Estimated by a model fitted to DFT

cubic CoGa(110) on top of CaCu5-type ThIr5(11-21) | ML-r2SCAN+rVV10 | work of separation: 3.8 J/m²
B2 PrMg(110) on top of cubic ZnSe(110) | ML-r2SCAN+rVV10 (remark: this method failed a lab check: work of separation) | work of separation: 1.75 J/m²
I41md NbP(001) on Pbcn V2C(111) | ML-r2SCAN+rVV10 | work of separation: 4.74 J/m²
tetragonal Cu2ZnSiTe4(110) on top of rhombohedral InSe(0001) | ML-r2SCAN+rVV10 | work of separation: 0.25 J/m²